Estimated by a model fitted to DFT

- SiC (space group P63mc), mobile interstitial Zr, q = +2, 4H: estimated HSE06 hopping barrier for long-range diffusion 2.24 eV
- ZrO2, mobile interstitial Cl with charge +3, monoclinic: ML-predicted r2SCAN activation energy for migration 2.14 eV